Within ML-r2SCAN+rVV10, amorphous Mg38N38H24 (at.%, 2.495 g/cm3) (remark: a learned potential made the glass) is found to have a formation energy per atom of -0.74 eV/atom.

Ni46Mo30Si19P5 glass (at.%) was studied in ML-r²SCAN (remark: a learned potential made the glass), where its formation energy per atom equals -0.20 eV/atom.